formula  method  ρ_mass [g/cm³]
a-GaGeSbTeSe (atomic ratio Ga:Ge:Sb:Te:Se = 10:54:9:6:21)  an ML model of a learned potential  5.0
a-Y20.5Si10.2Sc7.2O62  an ML model of a learned potential  4.3
a-Si31Sr4.2Y2.6O46.7N15.6  an ML model of a learned potential  2.9
amorphous Sb57Y43 oxynitride with 29% N  an ML model of a learned potential  5.2